Surrogate-model predictions

* bixbyite In2O3 [Ia-3], nearest-neighbour pair of interstitial Co and C on the In sublattice: ML-HSE06 (remark: shallow levels aren't counted) E_C − ε(+2/+1) 0.22 eV